# Approximate values from a learned model for known or invented materials (not first-principles results)

Q: What does ML-r2SCAN meta-GGA give for the (10-10) surface plane of mercury sulfide HgS (P3221, trigonal)?
A: The ionization potential is 6.14 eV.